Estimated by a model fitted to DFT

ML-estimated hybrid DFT (HSE06) gives a complex of aluminum incorporated on the indium sublattice and lutetium incorporated on the indium sublattice in c-In2O3 (remark: shallow levels aren't counted) a transition level above valence band (+1/0) of 0.51 eV.

ML-predicted hybrid DFT (HSE06) predicts that a complex of selenium incorporated on the oxygen sublattice and a native oxygen interstitial in ferroelectric orthorhombic HfO2 (remark: shallow levels aren't counted) has a transition level above valence band (+5/+4) of 0.15 eV.

estimated hybrid DFT (HSE06) gives a complex of a tellurium vacancy and oxygen in an interstitial position in CdTe a binding energy (positive if they attract) (between neutral defects) of 0.96 eV.

ML-predicted hybrid DFT (HSE06) predicts that Ba on Y's site next to Te on O's site in cubic Y2O3 (space group Ia-3) has a binding energy (positive if they attract) (Fermi level at the conduction band's bottom) of 0.16 eV.

estimated hybrid DFT (HSE06) predicts that a complex of beryllium incorporated on the aluminum sublattice and zinc incorporated on the aluminum sublattice in alpha-Al2O3 has a binding energy (positive if they attract) (Be_Al(+1) + Zn_Al(0) → Be_Al–Zn_Al(+1)) of 0.5 eV.

estimated hybrid DFT (HSE06) gives a complex of rhenium incorporated on the tungsten sublattice and nitrogen in an interstitial position in 2H-WS2 a binding energy (positive if they attract) (Re_W(+1) + N_i(-1) → Re_W–N_i(0)) of 0.97 eV.

ML-hybrid DFT (HSE06) gives S on O's site next to interstitial Li in monoclinic ZrO2 (space group P21/c) a binding energy (positive if they attract) (between neutral defects) of 0.27 eV.

ML-estimated hybrid DFT (HSE06) predicts that a complex of a native zinc interstitial and a native zinc interstitial in ZnO has a binding energy (positive if they attract) (Zn_i(+2) + Zn_i(+2) → Zn_i–Zn_i(+4)) of -1.61 eV.

ML-hybrid DFT (HSE06) gives a complex of lithium in an interstitial position and lithium in an interstitial position in CaF2 (space group Fm-3m, no. 225) (remark: shallow levels aren't counted) a transition level below conduction band (+2/0) of 1.3 eV.

surrogate hybrid DFT (HSE06) predicts that a complex of hafnium incorporated on the aluminum sublattice and manganese in an interstitial position in AlN has a binding energy (positive if they attract) (Hf_Al(+1) + Mn_i(+3) → Hf_Al–Mn_i(+4)) of -1.49 eV.

ML-estimated hybrid DFT (HSE06) predicts that a complex of molybdenum incorporated on the tin sublattice and zinc incorporated on the tin sublattice in α-SnO (space group P4/nmm, no. 129) has a binding energy (positive if they attract) (Mo_Sn(+1) + Zn_Sn(-1) → Mo_Sn–Zn_Sn(0)) of 1.02 eV.

ML-estimated hybrid DFT (HSE06) gives Al on Zr's site next to Lu on Zr's site in ZrSiO4 (space group I41/amd) (remark: shallow levels aren't counted) a transition level above valence band (-1/-2) of 1.21 eV.

ML-hybrid DFT (HSE06) gives a complex of aluminum incorporated on the gallium sublattice and potassium in an interstitial position in GaN a binding energy (positive if they attract) (Al_Ga(0) + K_i(+1) → Al_Ga–K_i(+1)) of 0.05 eV.

ML-hybrid DFT (HSE06) gives a complex of iodine incorporated on the silicon sublattice and zirconium incorporated on the carbon sublattice in 4H-SiC a binding energy (positive if they attract) (I_Si(+2) + Zr_C(+1) → I_Si–Zr_C(+3)) of 1.16 eV.

ML-hybrid DFT (HSE06) gives a complex of bromine incorporated on the nitrogen sublattice and zirconium incorporated on the boron sublattice in BN (space group F-43m, no. 216) (remark: shallow levels aren't counted) a transition level above valence band (0/-1) of 5.37 eV.

ML-hybrid DFT (HSE06) predicts that a complex of lanthanum incorporated on the silicon sublattice and oxygen incorporated on the nitrogen sublattice in beta-Si3N4 has a binding energy (positive if they attract) (La_Si(-1) + O_N(-3) → La_Si–O_N(-4)) of -0.35 eV.

estimated hybrid DFT (HSE06) predicts that Sn on Si's site next to interstitial Fe in α-quartz SiO2 (space group P3221) (remark: shallow levels aren't counted) has a transition level above valence band (+2/+1) of 1.43 eV.

estimated hybrid DFT (HSE06) gives Mg on In's site next to Ti on In's site in zinc-blende InP (space group F-43m) a binding energy (positive if they attract) (Fermi level at the conduction band's bottom) of 0.02 eV.

ML-hybrid DFT (HSE06) predicts that a complex of copper in an interstitial position and hydrogen in an interstitial position in Si has a binding energy (positive if they attract) (Cu_i(+1) + H_i(+1) → Cu_i–H_i(+2)) of -0.21 eV.

surrogate DFT (r2SCAN) predicts that silicon diffusing interstitially in anatase TiO2 (space group I41/amd, no. 141) (charge state +2) has a migration barrier of 1.37 eV.

surrogate DFT (r2SCAN) predicts that the yttrium–vacancy pair moving on the carbon sublattice in diamond-cubic C (space group Fd-3m, no. 227) (charge state +1) has a migration barrier of 10.12 eV.

estimated hybrid DFT (HSE06) predicts that Mn on Ga's site next to Y on In's site in InGaZnO4 (space group P2/m) (an ordered alloy) has a binding energy (positive if they attract) (Mn_Ga(0) + Y_In(0) → Mn_Ga–Y_In(0)) of 0.08 eV.

estimated hybrid DFT (HSE06) gives a complex of lanthanum incorporated on the beryllium sublattice and lithium incorporated on the beryllium sublattice in alpha-BeO a binding energy (positive if they attract) (La_Be(+1) + Li_Be(0) → La_Be–Li_Be(+1)) of 0.94 eV.

surrogate DFT (r2SCAN) predicts that Cd migration by the vacancy mechanism in Ga2O3 (space group C2/m) (β-phase, on Ga's site, paired with a vacancy of Ga, charge -4) has a migration barrier of 1.98 eV.

ML-predicted DFT (r2SCAN) gives the oxygen–vacancy pair moving on the arsenic sublattice in GaAs (charge state +2) a migration barrier of 2.36 eV.

ML-predicted hybrid DFT (HSE06) gives a complex of bromine incorporated on the oxygen sublattice and an aluminum vacancy in rhombohedral LaAlO3 (space group R-3c, no. 167) a binding energy (positive if they attract) (between neutral defects) of 7.03 eV.

ML-hybrid DFT (HSE06) gives N migration by the interstitial mechanism in GaP (space group F-43m) (zinc-blende, charge +2) a migration barrier of 1.61 eV.

estimated hybrid DFT (HSE06) predicts that Au on Ge's site next to Zn on Ge's site in diamond-cubic Ge (space group Fd-3m) has a binding energy (positive if they attract) (between neutral defects) of 0.98 eV.

ML-hybrid DFT (HSE06) gives a complex of sulfur incorporated on the germanium sublattice and hydrogen in an interstitial position in zincblende SiGe (an ordered alloy) a binding energy (positive if they attract) (S_Ge(0) + H_i(-1) → S_Ge–H_i(-1)) of 0.79 eV.